These calculated values have been blurred a little, so none is exact.

For a Zr3Lu/a-HfO2 gate stack (remark: a learned potential made the glass), the unrelaxed W_sep expected from approximate DFT-r2SCAN is about 4.38 J/m^2.
Modelling Ba on Hf's site next to Si on Hf's site in monoclinic HfO2 (P21/c) (remark: the host may rearrange around Ba_Hf–Si_Hf(+1); a lower state of Ba_Hf–Si_Hf(+1) may be missing; the host may rearrange around Ba_Hf(+1); a lower state of Ba_Hf(+1) may be missing) with approximate DFT-HSE06, one finds that the binding energy Eb (Fermi level at the host's own trapped hole's level, energy cost of separating the pair) is about 1.26 eV.
Result for rock-salt LuN(100)/trigonal La2O3(0001), approximate r2SCAN+rVV10 level, work of interfacial separation: about 1.75 J/m^2.
We report the approximate r2SCAN+rVV10 work of interfacial separation for I4/mcm Zr2Ni(101) on P-3m1 SrMg2As2(10-11) (remark: this method failed a lab check: work of separation) as 1.64 J/m^2.
With approximate DFT-HSE06, the (+2/+1) CTL below the CBM for Hf on Si's site next to interstitial Cu in α-quartz SiO2 (P3221) is 5.5 eV.
We consider monolayer Mo0.75W0.25S2 stacked on monolayer HfSSe, for which the approximate r2SCAN+rVV10 with HSE06 band edges Ec(Mo0.75W0.25S2) - Ec(HfSSe) is about 0.60 eV.
The approximate DFT-r2SCAN data give the ΔE_seg per defect for Rh Σ9(114) GB + Si_i (site 2) + B_i (site 3) + B_Rh (tight site) as 0.1 eV.
We consider F on O's site next to interstitial H in monoclinic HfO2 (P21/c), for which the approximate DFT-HSE06 binding energy Eb (neutral defects, energy cost of separating the pair) is about 3.91 eV.
As for Cd substituting for Al, Ga or In at the In0.5Al0.5P/In0.5Ga0.5P(001) interface (impurity sheet density 1.55×10¹⁴ cm⁻²), the segregation energy from bulk In0.5Ga0.5P with approximate DFT-HSE06 comes out at 0.02 eV.
